A fitted model's guesses (not calculations).

Within ML-r²SCAN, Tc3N7 (Im-3m) is found to have a bulk modulus of elasticity of 208 GPa.
Ca2DyS3 (Immm) was studied in ML-r²SCAN, where its bulk modulus of elasticity equals 73 GPa.
Mg4GaSn3 (Pmmm) was studied in ML-r²SCAN, where its bulk modulus of elasticity equals 51 GPa.
strontium cerate (Pm-3m) was studied in ML-r²SCAN, where its bulk modulus of elasticity equals 129 GPa.
Ni15Ir5Pt10W6 (P1) was studied in ML-r²SCAN, where its bulk modulus of elasticity equals 273 GPa.
Within ML-r²SCAN, WAl64 (R-3m) is found to have a bulk modulus of elasticity of 89 GPa.
Within ML-r²SCAN, NbMnRhFe (F-43m) is found to have a bulk modulus of elasticity of 187 GPa.
V7Zn6Ga7CuP42Ir (C2/m) was studied in ML-r²SCAN, where its bulk modulus of elasticity equals 96 GPa.
Within ML-r²SCAN, Sr2Pd4AuGa3 (P-4m2) is found to have a bulk modulus of elasticity of 89 GPa.
Within ML-r2SCAN+rVV10, La4SbSe3 (Cmmm) is found to have a bulk modulus of elasticity of 70 GPa.
Y2BiGaO6 (P21/m) was studied in ML-r2SCAN+rVV10, where its bulk modulus of elasticity equals 134 GPa.
Within ML-r2SCAN+U, LiCoAs2O7 (P1) is found to have a bulk modulus of elasticity of 82 GPa.
strontium selenide (Fm-3m) was studied in ML-r2SCAN+rVV10, where its bulk modulus of elasticity equals 46 GPa.
Fr2LiInAs2 (Cmce) was studied in ML-r2SCAN+rVV10, where its bulk modulus of elasticity equals 25 GPa.
BaCrRuP2 (I-4m2) was studied in ML-r²SCAN, where its bulk modulus of elasticity equals 79 GPa.
Y15Al6Zn3O38 (R-3m) was studied in ML-r²SCAN, where its bulk modulus of elasticity equals 167 GPa.
Within ML-r²SCAN, GdCo3Ni2 (Amm2) is found to have a bulk modulus of elasticity of 139 GPa.
Within ML-r²SCAN, Cu3HfSe4 (P-43m) is found to have a bulk modulus of elasticity of 32 GPa.
Within ML-r²SCAN, La2ScPt4Sb3 (P-4m2) is found to have a bulk modulus of elasticity of 116 GPa.
Within ML-r²SCAN, ZnTa2Ru (Immm) is found to have a bulk modulus of elasticity of 216 GPa.
C7H12O10SnS (P-1) was studied in ML-r2SCAN+rVV10, where its bulk modulus of elasticity equals 18 GPa.
Rb6AlSb3 (P21/m) was studied in ML-r2SCAN+rVV10, where its bulk modulus of elasticity equals 15 GPa.
Within ML-r²SCAN, MgOs2O6 (P42/mnm) is found to have a bulk modulus of elasticity of 218 GPa.
BiAlGd2S6 (R3) was studied in ML-r²SCAN, where its bulk modulus of elasticity equals 69 GPa.